Estimated by a model fitted to DFT

SiC in P63mc, I migration by the vacancy mechanism, 4H, on Si's site, paired with a vacancy of Si, charge +1 by ML-r²SCAN -> migration barrier 5.85 eV
β-Ga2O3 in C2/m, V_{Ga}-mediated Cd_{Ga} diffusion, q = -4 by ML-estimated r²SCAN -> migration barrier 1.97 eV
fluorite-type CoSi2 in Fm-3m, V_{Co}-mediated As_{Co} diffusion by estimated r²SCAN -> migration barrier 2.84 eV
wurtzite AlN in P63mc, As diffusing interstitially, q = +1 by ML-r²SCAN -> migration barrier 1.13 eV
GaSb in F-43m, Ar migration by the interstitial mechanism, zinc-blende, charge 0 by estimated HSE06 -> migration barrier 0.96 eV
bixbyite Sc2O3 in Ia-3, Co diffusing interstitially, q = +2 by ML-predicted r²SCAN -> migration barrier 1.69 eV
HfO2 in Pca21, P migration by the vacancy mechanism, polar orthorhombic, on Hf's site, paired with a vacancy of Hf, charge -3 by ML-estimated r²SCAN -> migration barrier 3.39 eV
β-Si3N4 in P63/m, Fe diffusing interstitially, q = +3 by estimated r²SCAN -> migration barrier 0.39 eV
cuprite Cu2O in Pn-3m, S diffusing interstitially, q = 0 by ML-HSE06 -> migration barrier 0.6 eV
bixbyite Y2O3 in Ia-3, V_{O}-mediated Se_{O} diffusion, q = +2 by surrogate r²SCAN -> migration barrier 2.14 eV
tetragonal ZrO2 in P42/nmc, V_{Zr}-mediated Fe_{Zr} diffusion, q = 0 by ML-HSE06 -> migration barrier 3.13 eV
tetragonal SnO in P4/nmm, Cu diffusing interstitially, q = +2 by ML-HSE06 -> migration barrier 0.6 eV
rutile GeO2 in P42/mnm, Mo diffusing interstitially, q = +4 by ML-predicted r²SCAN -> migration barrier 1.81 eV
YF3 in Pnma, Ge migration by the interstitial mechanism, orthorhombic, charge 0 by ML-estimated r²SCAN -> migration barrier 0.69 eV
rhombohedral YOF in R-3m, Ru diffusing interstitially, q = +1 by ML-estimated r²SCAN -> migration barrier 2.12 eV
bcc Nb in Im-3m, V_{Nb}-mediated La_{Nb} diffusion by surrogate r²SCAN -> migration barrier 1.31 eV